A fitted model's guesses for materials that may not exist (not calculations).

HfTiI6 (C2/m) by ML-r2SCAN+U+rVV10 shifted to the HSE06 gap -> predicted blueshift of the absorption onset from the bandgap 0.130 eV
MgBe2N2 (I4/mcm) by ML-r2SCAN shifted to the HSE06 gap -> predicted blueshift of the absorption onset from the bandgap 0.596 eV